Output of a DFT surrogate for real and hypothetical materials (not first-principles results).

We ran ML-DD-RSH-CAM on interstitial Ge in Sr4HfGe3O12 (Im-3m) (remark: further charges may be stable) and found that its transition level ε(1+/0) measured from the VBM is 5.05 eV. When H at an interstitial site in boron phosphide (No. 216) is calculated with ML-r²SCAN with HSE06 band edges (remark: further charges may be stable), the transition level ε(1+/0) measured from the VBM is 1.15 eV. When a substitutional Ce impurity at the Ga site in InGaP₂ (No. 122) is calculated with ML-HSE06 (remark: further charges may be stable), the transition level ε(1+/0) measured from the VBM is 0.36 eV. When a substitutional Mn impurity at the Mg site in anti-La2O3-type Mg₃Sb₂ is calculated with ML-r²SCAN+rVV10 with HSE06 band edges (remark: further charges may be stable), the transition level ε(1+/0) measured from the VBM is 0.01 eV. We ran ML-r²SCAN with HSE06 band edges on V on Hf's site in Hf3ZrO8 (I-42m) (remark: further charges may be stable) and found that its transition level ε(1+/0) measured from the VBM is 2.68 eV. When a substitutional N impurity at the O site in Ca₂Pt₃O₈ (No. 166) is calculated with ML-HSE06 (remark: further charges may be stable), the transition level ε(1+/0) measured from the VBM is 0.01 eV. We ran ML-r²SCAN with HSE06 band edges on a substitutional P impurity at the S site in AgTaS₃ (No. 2) (remark: further charges may be stable) and found that its transition level ε(1+/0) measured from the VBM is 0.24 eV. When a substitutional N impurity at the O site in B3 zinc oxide is calculated with ML-HSE06 (remark: further charges may be stable), the transition level ε(1+/0) measured from the VBM is 0.45 eV. When a substitutional F impurity at the S site in CuPt₂S₄ (No. 10) is calculated with ML-DD-RSH-CAM (remark: further charges may be stable), the transition level ε(1+/0) measured from the VBM is 0.73 eV. When a N interstitial in Ba₂NbN₃ (No. 15) is calculated with ML-HSE06 (remark: further charges may be stable), the transition level ε(1+/0) measured from the VBM is 0.97 eV. When N vacancy in MgTa2N4 (P41212) is calculated with ML-HSE06 (remark: further charges may be stable), the transition level ε(1+/0) measured from the VBM is 2.04 eV. We ran ML-HSE06 on a vacancy on the O sublattice in Y₂Mg₂O₅ (No. 1) (remark: further charges may be stable) and found that its transition level ε(1+/0) measured from the VBM is 4.07 eV. We ran ML-r²SCAN with HSE06 band edges on a substitutional Al impurity at the Zn site in MgZnS₂ (No. 26) (remark: further charges may be stable) and found that its transition level ε(1+/0) measured from the VBM is 3.82 eV. We ran ML-r²SCAN+rVV10 with HSE06 band edges on a substitutional Al impurity at the Zn site in CdZnTe₂ (No. 115) (remark: further charges may be stable) and found that its transition level ε(1+/0) measured from the VBM is 1.80 eV. When H at an interstitial site in SrSnS₃ (No. 62) is calculated with ML-HSE06 (remark: further charges may be stable), the transition level ε(1+/0) measured from the VBM is 1.61 eV. When a substitutional W impurity at the Sb site in BaAgSb (No. 194) is calculated with ML-r²SCAN+rVV10 with HSE06 band edges (remark: further charges may be stable), the transition level ε(1+/0) measured from the VBM is 0.01 eV. When a substitutional La impurity at the Al site in Al₈BiP₇ (No. 216) is calculated with ML-r²SCAN with HSE06 band edges (remark: further charges may be stable), the transition level ε(1+/0) measured from the VBM is 0.21 eV. We ran ML-HSE06 on H at an interstitial site in magnesium metastannate (No. 161) (remark: further charges may be stable) and found that its transition level ε(1+/0) measured from the VBM is 4.11 eV. When a vacancy on the Ge sublattice in Ge₃As₄ (No. 215) is calculated with ML-r²SCAN with HSE06 band edges (remark: further charges may be stable), the transition level ε(1+/0) measured from the VBM is 0.12 eV. We ran ML-r²SCAN with HSE06 band edges on a substitutional O impurity at the As site in RbNaNiAs₂ (No. 63) (remark: further charges may be stable) and found that its transition level ε(1+/0) measured from the VBM is 0.47 eV. When As on Al's site in La2Al2As3P (C2/c) is calculated with ML-r²SCAN+rVV10 with HSE06 band edges (remark: further charges may be stable), the transition level ε(1+/0) measured from the VBM is 0.50 eV. When a substitutional Mn impurity at the Al site in Sr₂AlGeP (No. 11) is calculated with ML-r²SCAN+rVV10 with HSE06 band edges (remark: further charges may be stable), the transition level ε(1+/0) measured from the VBM is 0.08 eV. When a substitutional La impurity at the Ca site in Ca₇Zr(BO₃)₆ (No. 148) is calculated with ML-r²SCAN with HSE06 band edges (remark: further charges may be stable), the transition level ε(1+/0) measured from the VBM is 4.81 eV. We ran ML-HSE06 on a substitutional Mn impurity at the vanadium site in V₂O₃(SeO₃)₂ (No. 14) (remark: further charges may be stable) and found that its transition level ε(1+/0) measured from the VBM is 0.36 eV. We ran ML-HSE06 on a substitutional Al impurity at the Zn site in Zn₂TaN₃ (No. 36) (remark: further charges may be stable) and found that its transition level ε(1+/0) measured from the VBM is 3.28 eV. We ran ML-HSE06 on a substitutional P impurity at the C site in C₄H₇O₂N (No. 4) (remark: further charges may be stable) and found that its transition level ε(1+/0) measured from the VBM is 2.70 eV. When a vacancy on the Zr sublattice in K₂ZrGe₂O₆ (No. 12) is calculated with ML-PBE0 (remark: further charges may be stable), the transition level ε(1+/0) measured from the VBM is 1.25 eV. We ran ML-HSE06 on an O interstitial in NaTa₃O₈ (No. 166) (remark: further charges may be stable) and found that its transition level ε(1+/0) measured from the VBM is 1.59 eV. We ran ML-HSE06 on a substitutional Sr impurity at the In site in In₃Se₄S (No. 1) (remark: further charges may be stable) and found that its transition level ε(1+/0) measured from the VBM is 0.53 eV. When Bi on the Ca site in Ca₂BiVO₆ (No. 36) is calculated with ML-HSE06 (remark: further charges may be stable), the transition level ε(1+/0) measured from the VBM is 2.85 eV. We ran ML-r²SCAN with HSE06 band edges on H at an interstitial site in CaCu₂O₄ (No. 88) (remark: further charges may be stable) and found that its transition level ε(1+/0) measured from the VBM is 1.89 eV. When a substitutional Sn impurity at the In site in ZnInAl₄As₅Te (No. 7) is calculated with ML-HSE06 (remark: further charges may be stable), the transition level ε(1+/0) measured from the VBM is 1.76 eV.